About these data: all values are estimated by a machine-learned model of the named method and are neither calculated nor measured. Some random noise has been added.

We report the estimated r²SCAN segregation energy (minimum dopant energy over interface sites minus its energy within the semiconductor) for an interstitial Fe atom located at the SiGe (110)/TiSi boundary (remark: an idealized interface) as -3.08 eV.
The estimated r²SCAN value of the impurity-modified work of separation for TiN (001) on TiSi2 (001) (C49 structure) with 6.3 atoms of C per square nanometre trapped beneath the film (remark: not checked against measurements) is 0.7 J m-2.
Question: For the Li–Ni complex (LiTi–NiSr) in antiferrodistortive strontium titanate, what is the complex binding energy (positive means attraction) for neutral defects in estimated HSE06? Answer: about 2.60 eV.
Our estimated HSE06 estimate of the complex binding energy (positive if bound) for neutral defects for a Te-for-C substitution paired with Zn in an interstitial position (Te_{C}–Znᵢ) in zinc blende SiC is about -0.50 eV.
Estimated r²SCAN predicts the work of separation (relaxed, with the impurity staying on whichever surface gives the lower energy) for CuPd (110) deposited over 0.17 ML of N on Mo2N (001) (anti-anatase type) (remark: not checked against measurements) to be 2.0 J m-2.
Modelling the Auᵢ–Ge(Ga) pair in GaSb with estimated HSE06, one finds that the complex binding energy for neutral defects (isolated defects minus complex) is 0.5 eV.
